Q: What does ML-r²SCAN give for Ba2Zn11 (I-43m, no. 217)?
A: The estimated band gap is 0.00 eV.

Q: What does ML-r2SCAN+U give for MnV4W5O24 (Pbcn, no. 60)?
A: The estimated band gap is 0.15 eV.

Task: estimate the ML-r2SCAN+U result for LiNb2O5 (Pmn2_1, no. 31).
Answer: estimated band gap 0.04 eV

Q: What does ML-r²SCAN give for Mg3Rh2Au (P4/mmm, no. 123)?
A: The estimated band gap is 0.00 eV.

Task: estimate the ML-r²SCAN result for Ba7HgTe7 (P4/nmm, no. 129).
Answer: estimated band gap 1.36 eV

Task: estimate the ML-r2SCAN+rVV10 result for Rb2HfTe3 (C2/c, no. 15).
Answer: estimated band gap 1.24 eV

Task: estimate the ML-r2SCAN+rVV10 result for LaAu2 (Fd-3m, no. 227).
Answer: estimated band gap 0.00 eV

Q: What does ML-r2SCAN+rVV10 give for CaY4ZrGa6Te18 (R3m, no. 160)?
A: The estimated band gap is 0.33 eV.

Task: estimate the ML-r²SCAN result for La5Zn2Ge (I4/mcm, no. 140).
Answer: estimated band gap 0.00 eV

Q: What does ML-r2SCAN+U give for Li2Mo(PO4)2 (P-3, no. 147)?
A: The estimated band gap is 1.76 eV.

Q: What does ML-r²SCAN give for LiLa2O2(AsO4) (C2, no. 5)?
A: The estimated band gap is 4.29 eV.

Q: What does ML-r²SCAN give for Mn3Ir25 (R3, no. 146)?
A: The estimated band gap is 0.00 eV.

Task: estimate the ML-r²SCAN result for V3WMo4 (P4/mmm, no. 123).
Answer: estimated band gap 0.00 eV

Q: What does ML-r²SCAN give for Ca5La4Ge10 (Cmmm, no. 65)?
A: The estimated band gap is 0.00 eV.

Task: estimate the ML-r²SCAN result for SrMgAg2Zn2 (P-3m1, no. 164).
Answer: estimated band gap 0.00 eV

Task: estimate the ML-r2SCAN+rVV10 result for CuYN2 (R-3m, no. 166).
Answer: estimated band gap 0.22 eV

Task: estimate the ML-r²SCAN result for Ir17Ge22 (I-42d, no. 122).
Answer: estimated band gap 0.00 eV

Q: What does ML-r²SCAN give for Sc2ReGaC (P4/mmm, no. 123)?
A: The estimated band gap is 0.00 eV.

Q: What does ML-r²SCAN give for CuPd2As (Fm-3m, no. 225)?
A: The estimated band gap is 0.00 eV.

Q: What does ML-r2SCAN+rVV10 give for La4ZnCe2Sn (P4/mmm)?
A: The estimated band gap is 0.00 eV.

Task: estimate the ML-r²SCAN result for ordered Mg0.2Cd0.8O (I4/m, no. 87).
Answer: estimated band gap 0.58 eV

Task: estimate the ML-r2SCANh result for Sr2Sn3O8 (C2/m, no. 12).
Answer: estimated band gap 4.00 eV

Task: estimate the ML-r²SCAN result for FrAgO (I4/mmm, no. 139).
Answer: estimated band gap 1.73 eV

Q: What does ML-r²SCAN give for AgBiGe3Te5 (Cm, no. 8)?
A: The estimated band gap is 0.48 eV.

Q: What does ML-r2SCAN+rVV10 give for CoPbOS (P21/m)?
A: The estimated band gap is 0.59 eV.

Q: What does ML-r2SCAN+U give for Sr2SnTaO6 (P2_1/c, no. 14)?
A: The estimated band gap is 0.47 eV.

Q: What does ML-r²SCAN give for CuSe (P6_3/mmc, no. 194)?
A: The estimated band gap is 0.00 eV.

Task: estimate the ML-r²SCAN result for Li2Mg2US6 (C2/m, no. 12).
Answer: estimated band gap 1.24 eV

Task: estimate the ML-r²SCAN result for NbCu2Zn3 (P4/mmm, no. 123).
Answer: estimated band gap 0.00 eV

Task: estimate the ML-r²SCAN result for Sr3Li5Ca2Al5O15 (Pc).
Answer: estimated band gap 4.81 eV

Q: What does ML-r²SCAN give for Mn3CrGa2Ni4S11 (P-1)?
A: The estimated band gap is 0.24 eV.

Task: estimate the ML-r²SCAN result for RbK2PtO4 (I-4m2).
Answer: estimated band gap 0.87 eV